Machine-learning estimates, not calculations

estimated DFT-HSE06 run on zinc blende indium phosphide in F4̄3m, fluorine–phosphorus defect pair (Fᵢ–P_In) finished: association energy for P_In× + Fᵢ′ ⇌ (P_In-Fᵢ)′ (energy released on pairing) = 0.51 eV
surrogate DFT-HSE06 run on rhombohedral LaAlO3 in R-3c, Ta on Al's site next to interstitial Be finished: association energy for Ta_Al× + Beᵢ× ⇌ (Ta_Al-Beᵢ)× (energy released on pairing) = 0.87 eV
estimated DFT-HSE06 run on hexagonal lanthanum oxide in P3̄m1, manganese–barium defect pair (Mnᵢ–Ba_La) finished: association energy for Ba_La′ + Mnᵢ••••• ⇌ (Ba_La-Mnᵢ)•••• (energy released on pairing) = 1.03 eV
ML-predicted DFT-HSE06 run on alpha-Al2O3 in R-3c, Ga on O's site next to interstitial Cl finished: association energy for Ga_O••••• + Clᵢ• ⇌ (Ga_O-Clᵢ)•••••• (energy released on pairing) = -0.67 eV
surrogate DFT-HSE06 run on ZnTe in F-43m, Re on Zn's site next to Se on Te's site (remark: shallow levels aren't counted) finished: E_CBM - E(0/-) = 0.48 eV
ML-DFT-r2SCAN run on zinc blende cadmium telluride, germanium interstitial migration, net charge 0 finished: migration barrier = 0.6 eV
ML-DFT-HSE06 run on monoclinic HfO2 in P21/c, Al on Hf's site next to interstitial O (remark: shallow levels aren't counted) finished: E_CBM - E(0/-) = 4.21 eV
ML-predicted DFT-HSE06 run on magnesium oxide in Fm3̄m, zinc–iron defect pair (Zn_Mg–Fe_Mg) finished: association energy for neutral defects (energy released on pairing) = 0.16 eV
ML-predicted DFT-r2SCAN run on zinc blende gallium phosphide, fluorine interstitial migration, singly positive finished: migration barrier = 1.51 eV
ML-DFT-HSE06 run on hexagonal gallium nitride, sodium–beryllium defect pair (Naᵢ–Be_Ga) finished: association energy for Be_Ga′ + Naᵢ• ⇌ (Be_Ga-Naᵢ)× (energy released on pairing) = 0.85 eV
ML-predicted DFT-HSE06 run on wurtzite AlN in P63mc, B on Al's site next to C on Al's site (remark: shallow levels aren't counted) finished: E_CBM - E(0/-) = 1.69 eV
ML-estimated DFT-HSE06 run on cubic scandium oxide in Ia3̄, copper–calcium defect pair (Cuᵢ–Ca_Sc) finished: association energy for Ca_Sc′ + Cuᵢ•• ⇌ (Ca_Sc-Cuᵢ)• (energy released on pairing) = 0.74 eV
estimated DFT-HSE06 run on IGZO in P2/m, silicon–silver defect pair (Si_Ga–Ag_Ga), chemically ordered alloy (remark: shallow levels aren't counted) finished: acceptor ionization energy (0/-) = 1.22 eV
ML-predicted DFT-HSE06 run on α-SnO in P4/nmm, Na on Sn's site next to interstitial F finished: association energy for Fermi level at the valence band maximum (energy released on pairing) = 0.81 eV
estimated DFT-HSE06 run on h-boron nitride in P6₃/mmc, sulfur–beryllium defect pair (S_N–Be_B) finished: association energy for Be_B× + S_N• ⇌ (Be_B-S_N)• (energy released on pairing) = 1.16 eV
surrogate DFT-HSE06 run on β-gallium oxide, oxygen–arsenic defect pair (Oᵢ–As_O) (remark: shallow levels aren't counted) finished: E(-/3-) - E_VBM = 3.8 eV